Machine-learning estimates, not calculations

| Formula | Symmetry | System | Method | Remark | Result |
|---|---|---|---|---|---|
| monoclinic HfO2 | - | nearest-neighbour configuration of the N interstitial and Li at an interstitial site | ML-estimated HSE06 | - | pair binding energy (Li_i(+1) + N_i(-3) → Li_i–N_i(-2)) 1.29 eV |
| cubic ZnS | - | Ti on Zn's site next to interstitial Cu | ML-estimated HSE06 | - | equilibrium binding energy at the conduction band's bottom 0.11 eV |
| bixbyite In2O3 | Ia-3 | Zr_In-Co_i complex | ML-HSE06 | shallow levels aren't counted | +3/+2 level relative to the VBM 1.56 eV |
| bixbyite Y2O3 | - | diffusing Mn interstitials, q = +1 | ML-estimated r2SCAN | - | migration barrier 0.77 eV |
| wurtzite AlN | P63mc | Fe on Al's site next to a vacancy of N | surrogate HSE06 | shallow levels aren't counted | (0/-1) level measured from the valence band maximum 4.22 eV |
| CuAu-I ordered InGaAs2 | - | substitutional iron on the gallium sublattice paired with manganese in place of one indium atom, an ordered alloy | ML-HSE06 | - | binding energy of the complex formed via Fe_Ga(0) + Mn_In(-1) → Fe_Ga–Mn_In(-1) 0.21 eV |
| SiC | F-43m | Ti_Si–V_Si pair with charge +1, 3C | ML-predicted r2SCAN | - | energy barrier for diffusion (excluding formation) 6 eV |
| α-Al2O3 | - | nearest-neighbor pair of an O_i interstitial and substitutional Fe on the Al sublattice | ML-HSE06 | - | binding energy for all-neutral constituents 0.47 eV |
| SiGe, ordered as zinc blende (the real alloy is random) | - | S atom at an interstitial site carrying total charge +2 | ML-HSE06 | - | long-range migration barrier 1.46 eV |
| zinc-blende InP | F-43m | P substituting for In next to the Ba_In substitutional defect | ML-predicted HSE06 | - | binding energy evaluated at the conduction band's bottom 0.61 eV |
| silicon | - | 0 state of interstitial B atoms | ML-r2SCAN | - | migration enthalpy 0.71 eV |
| beta-Ga2O3 | - | In_Ga-Ni_i complex | ML-predicted HSE06 | - | binding energy for E_F pinned at mid-gap -0.04 eV |
| Sc2O3 | Ia-3 | La hopping via vacancies, bixbyite, on Sc's site, paired with a vacancy of Sc, charge -3 | surrogate r2SCAN | - | diffusion barrier 2.93 eV |
| wurtzite GaN | - | interstitial Be atom next to a single Be interstitial | estimated HSE06 | shallow levels aren't counted | E(+2/+1) − E_VBM 3.04 eV |
| α-quartz SiO2 | P3221 | substitutional Nb on the Si site immediately neighbouring C on the O sublattice | ML-estimated HSE06 | shallow levels aren't counted | -1/-2 thermodynamic level below the CBM 0.65 eV |
| monoclinic ZrO2 | - | nearest-neighbour configuration of the In_Zr substitutional defect and Cr at an interstitial site | ML-estimated HSE06 | shallow levels aren't counted | position of the +3/+2 level above the VBM 0.2 eV |
| diamond | - | one Cl atom in an interstitial position and In occupying one C site on neighbouring sites | surrogate HSE06 | - | binding energy for In_C(-1) + Cl_i(+1) → In_C–Cl_i(0) 2.23 eV |
| beta-Si3N4 | - | nearest-neighbour configuration of the Sr-on-Si substitution and Y at a site normally held by Si | surrogate HSE06 | shallow levels aren't counted | transition level below conduction band (0/-1) 4.6 eV |
| bulk 2H-MoS2 | - | Nb on Mo's site next to interstitial Be | estimated HSE06 | shallow levels aren't counted | +1/0 level relative to the VBM 1.37 eV |
| wurtzite ZnO | - | first-neighbour pair formed by one Sc atom in place of a host Zn atom and the C-on-O substitution | ML-estimated HSE06 | - | stabilization energy of the pair in C_O(+4) + Sc_Zn(+1) → C_O–Sc_Zn(+5) -1.62 eV |
| CdTe | F-43m | interstitial hafnium diffusion, zinc-blende, charge +4 | ML-predicted HSE06 | - | migration barrier 1.53 eV |
| bulk hexagonal BN | - | extra Li atom between lattice sites next to Se occupying one N site | estimated HSE06 | - | binding energy of the neutral pair 2.51 eV |
| diamond-cubic Ge | Fd-3m | aluminum atom occupying a germanium site paired with selenium substituting for germanium | estimated HSE06 | - | neutral binding energy 1.74 eV |
| rutile SnO2 | - | nearest-neighbour configuration of K at a site normally held by Sn and Ca at a site normally held by Sn | ML-HSE06 | - | fixed-charge binding energy for Ca_Sn(-2) + K_Sn(-1) → Ca_Sn–K_Sn(-3) 0.6 eV |